ML estimates for possibly hypothetical materials (not calculations).

Within ML-DFT-r2SCAN, the (110) surface of Ga2O3 (space group I41/amd) (from the bulk band edges) is found to have a valence band maximum below the vacuum level of 7.41 eV. Within ML-HSE06 with spin–orbit coupling, the interface of Ga0.4375In0.5625As with Al0.5Ga0.5As0.25Sb0.75 grown on InP(001) (remark: this method failed a lab check) is found to have a conduction band offset of Al0.5Ga0.5As0.25Sb0.75 with respect to In0.5625Ga0.4375As of 1.01 eV. Within ML-r2SCAN and r2SCAN+rVV10, Sb2SSe2 (space group R3m) is found to have a high-frequency relative permittivity of 20.7. non-crystalline In2O3-SiO2-SnO2-Bi2O3 (19.7 mol% SiO2, 16.4 mol% SnO2 and 7.4 mol% Bi2O3, balance In2O3) was studied in ML-r2SCAN with HSE06's shift (remark: a learned potential made the glass; this method failed a lab check), where its estimated optical gap E_opt from Tauc extrapolation equals 2.62 eV. Within ML-DFT-r2SCAN, amorphous Hf71Si22Al7 oxynitride with 26% N (remark: a learned potential made the glass) is found to have an ε(0) of 16.9. Sc2Ti2Ir (space group I4/mmm) was studied in ML-DFT-r2SCAN, where its ħω_p equals 2.74 eV. Within ML-DFT-r2SCAN, a (20-1) slab of Ba2In3Ge2 (space group C2/m) is found to have a specific surface energy of 0.49 J m-2. C13SbN2H11Br2 (space group Cm) was studied in ML-r2SCAN+rVV10, where its effective mass (holes) equals 4.8 m_0. the interface of InP with AlSb0.1875As0.8125 grown on InP(001) was studied in ML-HSE06 with spin–orbit coupling (remark: this method failed a lab check), where its valence band offset of InP with respect to AlAs0.8125Sb0.1875 equals -0.26 eV. Y(NH3)Br3 (space group P-1) was studied in ML-r2SCAN+rVV10, where its electron band mass equals 2.44 m_0. Within ML-DFT-r2SCAN, ZrHfC2 (space group R-3m) is found to have an unscreened plasma frequency ω_p from the r²SCAN functional of 3.53 eV. Within ML-r2SCAN+rVV10 with HSE06 band edges, monolayer MoSSe (Se side down) on Sn(100) (remark: this method failed a lab check) is found to have an electron Schottky barrier of 0.84 eV. Within ML-r2SCAN+rVV10, a (010) slab of Cs2HgCd2Te4 (space group Ibam) is found to have a valence band maximum below the vacuum level of 4.12 eV. Ga in Ti at 900 K was studied in ML-DFT-r2SCAN, where its grain boundary segregation free energy equals -0.26 eV. the interface of In0.3125Al0.1875Ga0.5As0.3125P0.6875 with In0.0625Al0.9375As0.4375Sb0.5625 grown on InP(001) was studied in ML-HSE06 with spin–orbit coupling (remark: this method failed a lab check), where its conduction band offset of In0.0625Al0.9375As0.4375Sb0.5625 with respect to In0.3125Al0.1875Ga0.5As0.3125P0.6875 equals 0.35 eV. Within ML-DFT-r2SCAN, Nb3Te/AlGaN2(10-10) is found to have an interfacial energy of 1.16 J m-2.